Machine-learning estimates, not calculations

crystal  symmetry  system  theory  result
wurtzite GaN  P63mc  P on N's site next to interstitial Cl  ML-predicted HSE06  Eb (P_{N} (q = +1) + Cl_{i} (q = +1) → (P_{N}–Cl_{i}) (q = +2), positive if bound) 0.37 eV
monoclinic ZrO2  P21/c  B on Zr's site next to a vacancy of Zr  surrogate HSE06  Eb (Fermi level at the host's own trapped hole's level, positive if bound) 0.38 eV
o-hafnium(IV) oxide  Pca21, #29  pair made of Hf-site Al and O-site S (AlHf–SO)  surrogate HSE06  Eb (Al_{Hf} (q = -1) + S_{O} (q = +2) → (Al_{Hf}–S_{O}) (q = +1), positive if bound) 1.85 eV
InGaZnO4  P2/m  La on Zn's site next to a vacancy of O, an ordered alloy  ML-estimated HSE06  Eb (La_{Zn} (q = +1) + V_{O} (q = 0) → (La_{Zn}–V_{O}) (q = +1), positive if bound) 0.26 eV
diamond cubic elemental silicon  -  pair made of a substitutional Pd dopant and a substitutional Pd dopant (PdSi–PdSi)  surrogate HSE06  Eb (Pd_{Si} (q = 0) + Pd_{Si} (q = 0) → (Pd_{Si}–Pd_{Si}) (q = 0), positive if bound) 1.27 eV
beta-Ga2O3  C2/m  Ti on Ga's site next to interstitial C  ML-predicted HSE06  Eb (neutral defects, positive if bound) 0.34 eV
CaF2  Fm-3m  Sb on Ca's site next to a vacancy of Ca  ML-estimated HSE06  Eb (Sb_{Ca} (q = +1) + V_{Ca} (q = -1) → (Sb_{Ca}–V_{Ca}) (q = 0), positive if bound) 0.62 eV
rutile tin(IV) oxide  -  pair made of Sn-site Mg and Sn-site Ta (MgSn–TaSn)  ML-HSE06  Eb (neutral defects, positive if bound) 2.85 eV
zircon (ZrSiO4)  -  pair made of Si-site Ca and a Na interstitial (Ca_{Si}–Na_{i})  ML-HSE06  Eb (neutral defects, positive if bound) 5.3 eV
4H-carborundum  P63mc, #186  pair made of Si-site B and C-site F (BSi–FC)  ML-predicted HSE06  Eb (B_{Si} (q = -1) + F_{C} (q = +2) → (B_{Si}–F_{C}) (q = +1), positive if bound) 2.53 eV
zinc-blende AlAs  F-43m  Ti on Al's site next to interstitial N  ML-HSE06  Eb (Ti_{Al} (q = 0) + N_{i} (q = -1) → (Ti_{Al}–N_{i}) (q = -1), positive if bound) 0.48 eV
β-Si3N4  P63/m  C on N's site next to S on N's site  ML-HSE06  Eb (Fermi energy at mid-gap, positive if bound) 0.81 eV
zinc blende Si0.5Ge0.5  F-43m, #216  pair made of Ge-site B and Ge-site Cu (BGe–CuGe), chemically ordered alloy  ML-predicted HSE06  Eb (neutral defects, positive if bound) 0.25 eV
2H-tungsten(IV) selenide  -  pair made of W-site Zr and a Be interstitial (Zr_{W}–Be_{i})  surrogate HSE06  Eb (Fermi energy at the valence band edge, positive if bound) 1.28 eV
carbon  Fd-3m, #227  pair made of a substitutional Cl dopant and a substitutional S dopant (ClC–SC)  ML-estimated HSE06  Eb (Cl_{C} (q = 0) + S_{C} (q = 0) → (Cl_{C}–S_{C}) (q = 0), positive if bound) 4.03 eV
h-BN  P63/mmc  Ge on B's site next to interstitial K  estimated HSE06  Eb (Ge_{B} (q = 0) + K_{i} (q = +1) → (Ge_{B}–K_{i}) (q = +1), positive if bound) 0.56 eV